Machine-learning estimates for real and hypothetical materials:

| Formula | Space group | Method | Remark | ω$_{max}$(Γ) [cm⁻¹] |
|---|---|---|---|---|
| lanthanum thallium oxide (La$_{3}$TlO) | P4 | ML-r2SCAN+rVV10 | without LO-TO splitting | 304 |
| Fr$_{4}$Li$_{2}$NdP$_{2}$Se$_{9}$O | C2/c | ML-r2SCAN | without LO-TO splitting | 698 |
| V$_{2}$GeP | P6$_{3}$/mmc | ML-r2SCAN | without LO-TO splitting | 429 |
| titanium gallium carbide (Ti$_{3}$Ga$_{4}$C$_{6}$) | Fm-3m | ML-r2SCAN | without LO-TO splitting | 745 |
| gallium zirconium molybdenum oxide (GaZrMoO$_{6}$) | P4$_{2}$nm | ML-r2SCAN+U | without LO-TO splitting | 824 |
| potassium gadolinium fluoride (K$_{2}$GdF$_{5}$) | Pnma | ML-r2SCAN | without LO-TO splitting | 441 |
| Li$_{4}$Fe$_{3}$Sn(TaO$_{4}$)$_{4}$ | Pm | ML-r2SCAN+U | without LO-TO splitting | 855 |
| YNiOS | Cmcm | ML-r2SCAN | without LO-TO splitting | 564 |
| yttrium palladium lutetium sulfide (Y$_{2}$PdLuS$_{6}$) | P2$_{1}$/c | ML-r2SCAN | without LO-TO splitting | 352 |
| ScMnO(PO$_{4}$) | P-1 | ML-r2SCAN+U | without LO-TO splitting | 1074 |
| PbAlBrCl$_{4}$ | C2/m | ML-r2SCAN+rVV10 | without LO-TO splitting | 493 |
| SnSi | F-43m | ML-HSEsol | without LO-TO splitting | 370 |
| KVBTe$_{3}$S | Pnma | ML-r2SCAN | without LO-TO splitting | 888 |
| sodium indium rhodium oxide (Na$_{3}$In$_{2}$RhO$_{6}$) | P4 | ML-r2SCAN | without LO-TO splitting | 565 |
| neodymium copper oxide (Nd$_{3}$CuO$_{6}$) | Cmc2$_{1}$ | ML-r2SCAN | without LO-TO splitting | 594 |
| KBa$_{4}$Sb$_{2}$O$_{12}$ | C2 | ML-PBEsol+U | without LO-TO splitting | 798 |